Properties predicted by machine learning for materials that may not exist:

Calculations on the Ti4P3–AlGaSb2(001) interface with ML-r2SCAN yield an interface energy of 1.1 J/m².
With ML-r2SCAN, we obtain for the Nb3Ir–GaSb(110) interface an interface energy of 0.9 J/m².